# Values estimated by a neural network for possibly hypothetical materials (not first-principles results)

At the ML-r2SCAN+U level, EuMn₃Co₂Rh₂O₁₂ (space group No. 155) shows a volume of 10.9 Å^3/atom.
According to ML-r2SCAN+rVV10 with HSE06 band edges, P4mm BaTiO3(100) on P-3m1 MgI2(0001) has a conduction band discontinuity ΔEc (positive if higher in the film) of -1.03 eV.
At the ML-r2SCAN+rVV10 level, an Ir (111)/MoN (0001) stack (remark: this method failed a lab check) shows an equilibrium wetting angle θeq of 82 °.
At the ML-r2SCAN and HSE06 level, Gd3Sc13O24 (space group C2) shows a largest longitudinal piezoelectric charge coefficient of 0.6 pC/N.
According to ML-r²SCAN, the Ti-Zn-Ni-Pt compound Ti₁₆Zn₁₄Ni₆Pt (space group No. 65) has a small-sphere absorption in water over the 400–700 nm range of 15.1 μm²/μm³.
According to ML-r²SCAN, La5Mg6Ga3Rh4 (space group R3) has an interband imaginary permittivity ε″ at 1.5 eV of 24.2.
According to ML-r2SCAN shifted to the HSE06 gap+SOC, the strontium bismuth aluminum oxide SrBiAlO₄ (space group No. 11) has a photon energy hν at the 1 per micron onset of direct absorption of 3.88 eV.
At the ML-r²SCAN level, the Ta-Ir-Al compound TaIr₅Al₄ (space group No. 123) (remark: probably metallic, and in good metals electrons carry most of the heat) shows a minimum lattice thermal conductivity κ_min of 1.14 W/m-K.